Formula, Space group, System, Functional, Remark, Result
C10H9CuN3Se6SbNb, P-1, -, ML-r2SCAN+rVV10, -, conduction-band effective mass 10.1 m0
orthorhombic Pr(SiN2)F, Cmcm, -, ML-r2SCAN+rVV10, -, elastic shear modulus 76 GPa
hexagonal Ta14N14H, P-6, -, ML-DFT-r2SCAN, -, mean linear CTE at 300 K 4.9 ppm/K
CuInSeS, Cc, In on Cu's site, ML-r2SCAN with HSE06 band edges, further charges may be stable, charge-state transition level (+/0) referenced to the VBM 0.98 eV
monoclinic Ga2O3(100)/monoclinic As2Se3(010) junction, -, -, ML-r2SCAN+rVV10, this method failed a lab check, work of separation (WoS) 0.36 J m⁻²
orthorhombic ordered Hg0.75Zn0.25S, Pmn21, antisite S on the Zn sublattice, ML-DFT-HSE06, further charges may be stable, charge-state transition level (+/0) referenced to the VBM 0.67 eV
hexagonal Ru(10-10)/cubic LiZnN(110) interface, -, -, ML-r2SCAN+rVV10 with HSE06 band edges, this method failed a lab check, n-type Schottky barrier 0.46 eV
"cubic CdTe(111)B on orthorhombic Sb2Se3(101), fit 3", -, -, ML-r2SCAN+rVV10 with HSE06 band edges, -, valence band discontinuity ΔE_v (positive if higher in the film) 0.64 eV
Ag2BeGeTe4, I-4, -, ML-DFT-r2SCAN, -, optical dielectric constant calculated with r2SCAN 11.1
tetragonal FrNbF6, P42/mcm, -, ML-DFT-r2SCAN, -, ε_s 6.04
"crystalline MoHf on a ZrO2 substrate, interfacial oxygen 7 nm⁻²", -, -, ML-DFT-r2SCAN, a learned potential made the glass; this method failed a lab check, effective metal work function 3.60 eV
orthorhombic Ba3Ge4Te, Pnma, vacant Te site, "an ML model of the study of a defect (r2SCAN+rVV10, against HSE06's band edges)", further charges may be stable, "defect formation energy E_f (E_F at midgap, most favorable chemical potentials) 0.97 eV"
orthorhombic Sr3Ta2Si2N8, Pca21, temperature: 300, ML-DFT-r2SCAN, -, "isotope-pure κ_ph at T = 300 K, averaged over directions (BTE, r2SCAN) 1.19 W/m-K"
Re2P on AlGaAs2(001), -, -, ML-DFT-r2SCAN, -, interfacial energy 1.55 J m⁻²
"In0.6875Ga0.3125As/In0.875Al0.125As, coherently strained to (001)-oriented InAs", -, -, ML-HSE06+SOC, this method failed a lab check, valence band discontinuity ΔE_v (positive if higher in the first layer) 0.14 eV
Ge/Si0.375Ge0.59375Sn0.03125 on GaP(001), -, -, ML-HSE06+SOC, this method failed a lab check, conduction band discontinuity ΔE_c (positive if higher in the second layer) -0.23 eV